Machine-learning estimates for known or invented materials (not calculations)

We ran ML-r2SCANh on CsIrTeO₆ (Imma, No. 74) and found that its electronic permittivity is 6.20.

When CsYCdTe₃ (F4̄3c, No. 219) is calculated with ML-r2SCAN and r2SCAN+rVV10, the electronic permittivity is 6.24.

We ran ML-DFT-HSE06 on Tb2ZrO5 (Pnma) and found that its electronic permittivity is 4.12.

We ran ML-DFT-r2SCAN on Zn₃MoN₄ (I4̄2m, No. 121) and found that its electronic permittivity is 7.32.

We ran ML-DFT-HSE06 on Li₂LaGaO₄ (I4̄2m, No. 121) and found that its electronic permittivity is 3.60.

We ran ML-r2SCAN+U and HSE06 on Zn₂Al₃LaS₈ (R3̄m, No. 166) and found that its electronic permittivity is 5.79.

When ZrMo₂O₈ (P3̄m1, No. 164) is calculated with ML-DFT-r2SCAN, the electronic permittivity by r2SCAN is 3.80.

When MgSnO₃ (R3c, No. 161) is calculated with ML-DFT-HSE06, the electronic permittivity is 3.61.

When NiCoMnF₆ (P4₂nm, No. 102) is calculated with ML-r2SCAN+U and HSE06, the electronic permittivity is 2.39.

We ran ML-DFT-HSE06 on C₁₂Cl₈CoP₁₀ (C2/m, No. 12) and found that its electronic permittivity is 4.09.

We ran ML-DFT-HSE06 on AsLuO3 (P1) and found that its electronic permittivity is 3.45.

When Y3GaIrAuS8 (P-1) is calculated with ML-DFT-r2SCAN, the electronic permittivity is 7.63.

We ran ML-DFT-HSE06 on YAgMo₂O₈ (P1̄, No. 2) and found that its electronic permittivity is 4.28.

When SrWO₄ (I4₁/a, No. 88) is calculated with ML-DFT-r2SCAN, the electronic permittivity is 3.34.

We ran ML-DFT-HSE06 on SrZnGeO₄ (P6₃, No. 173) and found that its electronic permittivity is 3.00.

When BaSiTe₃ (P1̄, No. 2) is calculated with ML-r2SCAN and r2SCAN+rVV10, the electronic permittivity is 7.53.

We ran ML-DFT-r2SCAN on Si2Ag10Ge3Se15 (C2/m) and found that its electronic permittivity by r2SCAN is 8.2.

We ran ML-DFT-HSE06 on Tl2CdInF10 (P1) and found that its electronic permittivity is 2.74.

We ran ML-r2SCAN and HSE06 on Mn₃SiO₈ (P3̄m1, No. 164) and found that its electronic permittivity is 6.24.

When PbMg₂ZrO₆ (R3̄, No. 148) is calculated with ML-DFT-r2SCAN, the electronic permittivity by r2SCAN is 4.37.

When SrW₃(BO₃)₄ (C2, No. 5) is calculated with ML-DFT-HSE06, the electronic permittivity is 4.09.

We ran ML-DFT-r2SCAN on Ba₂TiPdPbO₇ (Pm, No. 6) and found that its electronic permittivity is 5.94.

When Al(ClO₃)₃ (P6₃, No. 173) is calculated with ML-DFT-HSE06, the electronic permittivity is 2.49.

When K₂AuP (Cmcm, No. 63) is calculated with ML-DFT-HSE06, the electronic permittivity is 6.09.

When BaFe₂Se₄ (I4/m, No. 87) is calculated with ML-DFT-HSE06, the electronic permittivity is 7.24.

We ran ML-DFT-r2SCAN on RbSmF4 (Pmma) and found that its electronic permittivity is 2.24.

When In₃Ga₄AlSe₁₂S₈ (P1, No. 1) is calculated with ML-DFT-r2SCAN, the electronic permittivity by r2SCAN is 6.34.

We ran ML-DFT-r2SCAN on LuHfO₃Br (P2₁, No. 4) and found that its electronic permittivity by r2SCAN is 4.08.

When Cd₂P₂O₇ (C2/m, No. 12) is calculated with ML-DFT-r2SCAN, the electronic permittivity is 3.00.

When SrLu₆Mo₃O₂₀ (P2/c, No. 13) is calculated with ML-DFT-r2SCAN, the electronic permittivity by r2SCAN is 4.74.

We ran ML-DFT-r2SCAN on Ca₃Al₂Ge₄O₁₄ (C2, No. 5) and found that its electronic permittivity by r2SCAN is 3.19.

When Y(SH)2Cl (P21/m) is calculated with ML-DFT-r2SCAN, the electronic permittivity by r2SCAN is 4.13.